intermetallic TiWMn2 in No. 225 | ML-r2SCAN meta-GGA | √⟨v_F²⟩ 5.88 ×10⁵ m/s
Ni6Sn2BPtC in No. 12 | ML-r2SCAN meta-GGA | √⟨v_F²⟩ 3.28 ×10⁵ m/s
BaNiPdGe2 in I-4m2 | ML-r2SCAN meta-GGA | √⟨v_F²⟩ 5.24 ×10⁵ m/s
SbNiPtAl in No. 216 | ML-r2SCAN meta-GGA | √⟨v_F²⟩ 6.87 ×10⁵ m/s
Ba4Sr2Zr3Sc9 in R32 | ML-r2SCAN meta-GGA | √⟨v_F²⟩ 1.59 ×10⁵ m/s
Ho2Be3C5 in C2/c | ML-r2SCAN meta-GGA | √⟨v_F²⟩ 5.26 ×10⁵ m/s
La2Ni3ScSi4 in P-4m2 | ML-r2SCAN meta-GGA | √⟨v_F²⟩ 4.02 ×10⁵ m/s
iron cobalt rhodium silicide (Fe4Co8RhSi3) in No. 166 | ML-r2SCAN meta-GGA | √⟨v_F²⟩ 5.73 ×10⁵ m/s
intermetallic Mg2AgIn3 in No. 25 | ML-r2SCAN meta-GGA | √⟨v_F²⟩ 12.1 ×10⁵ m/s
intermetallic Cu2MnPd in No. 225 | ML-r2SCAN meta-GGA | √⟨v_F²⟩ 8.4 ×10⁵ m/s
intermetallic Cu5Au2 in No. 185 | ML-r2SCAN meta-GGA | √⟨v_F²⟩ 8.8 ×10⁵ m/s
Sb4HgTe3 in No. 65 | ML-r²SCAN+rVV10 | √⟨v_F²⟩ 9.4 ×10⁵ m/s
Mg3AlZn11Ge3As12 in No. 140 | ML-r2SCAN meta-GGA | √⟨v_F²⟩ 5.30 ×10⁵ m/s
intermetallic Y3Ga2 in No. 65 | ML-r2SCAN meta-GGA | √⟨v_F²⟩ 3.01 ×10⁵ m/s
Ba2SbCu5 in No. 63 | ML-r2SCAN meta-GGA | √⟨v_F²⟩ 3.74 ×10⁵ m/s
intermetallic Pt5AlSn in No. 123 | ML-r2SCAN meta-GGA | √⟨v_F²⟩ 5.34 ×10⁵ m/s
Ba3In4Ti4 in I-43m | ML-r2SCAN meta-GGA | √⟨v_F²⟩ 1.81 ×10⁵ m/s
Ti3Mn7Nb6V2Cr3Ga3 in No. 99 | ML-r2SCAN meta-GGA | √⟨v_F²⟩ 2.87 ×10⁵ m/s
chromium boride (Cr4B3) in No. 62 | ML-r2SCAN meta-GGA | √⟨v_F²⟩ 1.80 ×10⁵ m/s
intermetallic Nb12TiZn3 in No. 47 | ML-r2SCAN meta-GGA | √⟨v_F²⟩ 2.49 ×10⁵ m/s
intermetallic Pr4PdHg in No. 166 | ML-r2SCAN meta-GGA | √⟨v_F²⟩ 2.92 ×10⁵ m/s
silver palladium sulfide (AgPd5S) in No. 123 | ML-r2SCAN meta-GGA | √⟨v_F²⟩ 4.46 ×10⁵ m/s
CeAg2Si2 in I4/mmm | ML-r2SCAN meta-GGA | √⟨v_F²⟩ 5.06 ×10⁵ m/s
intermetallic Ba2Au3Al in No. 8 | ML-r2SCAN meta-GGA | √⟨v_F²⟩ 3.89 ×10⁵ m/s